Estimates, from a fitted model

Columns: ML-estimated direct gap E_g^d [electron volts]; ML-estimated bulk modulus [GPa]; ML-estimated melting point [K]; ML-estimated static relative permittivity
selane | 4.05 7.9 300 4.7
Cs3GaTe3 | 2.15 12 940 7.6
Pr0.01La1.99NCl3 | 4.65 51 1400 13
Ge0.93Sn0.07 | 0.61 71 900 17
Hg9S7F10 | 3.52 38 680 15
CaZn2O4 | 3.68 110 1500 10
Ga1.94Fe0.06O3 | 4.44 190 1900 12
BiMo3O9 | 1.65 90 1200 26